1. Hg1 Na1 O1 (C2/m, no. 12), at 300 K: ML-r²SCAN+rVV10 isotopically pure lattice thermal conductivity 3.9 W/(m·K)
2. Ge1 Hg1 Sr1 (P6₃mc, no. 186): ML-r2SCAN ωp 1.26 eV
3. Ni1 Sn1 Ti6 (Pm3̄, no. 200), (211) slab: ML-r2SCAN work function Φ 3.73 eV
4. amorphous Al69Si19Ta12 oxynitride with 21% N: ML-r2SCAN (remark: a learned potential made the glass) energy of formation per atom -2.61 eV per atom
5. Ga2 O12 Ru2 Sb2 Sr1 (P1̄, no. 2): ML-r2SCAN shear modulus μ 66 GPa
6. cubic TbHg(110)/monoclinic Lu₂SiO₅(111̄): ML-r²SCAN+rVV10 with HSE06 band edges (remark: this method failed a lab check; 4f levels left out) ΦBn 1.44 eV
7. In₀.₁₂₅Ga₀.₈₇₅As₀.₂₅Sb₀.₇₅/GaSb₀.₂₅As₀.₇₅ heterojunction on a (001) Zn₀.₅₆₂₅Mg₀.₄₃₇₅S₀.₆₂₅Se₀.₃₇₅ substrate: ML-HSE06 + SOC (remark: this method failed a lab check) conduction band offset (GaAs₀.₇₅Sb₀.₂₅ relative to In₀.₁₂₅Ga₀.₈₇₅As₀.₂₅Sb₀.₇₅) -0.01 eV
8. Al2 Cu3 Pd4 (P3̄m1, no. 164), (112̄0) slab: ML-r2SCAN surface formation energy 1.61 J/m2
9. Ga₀.₅₆₂₅Al₀.₄₃₇₅N/Zn₀.₉₃₇₅Mg₀.₀₆₂₅O heterojunction on a (0001) GaN substrate: ML-HSE06 + SOC (remark: this method failed a lab check) conduction band offset (Mg₀.₀₆₂₅Zn₀.₉₃₇₅O relative to Al₀.₄₃₇₅Ga₀.₅₆₂₅N) -0.82 eV
10. Cu7 Mn1 Se3 Te6 Tl1 (C2/c, no. 15): ML-HSE06 predicted bandgap energy 0.00 eV
11. amorphous Sn45In37Ge18 oxide: ML-r²SCAN+rVV10 (remark: a learned potential made the glass) ΔE_form -1.75 eV per atom
12. amorphous germanium-silicon-selenium (11 at.% Ge, 16 at.% Si and 73 at.% Se): an ML model of a learned potential density (d) 3.46 g/cm3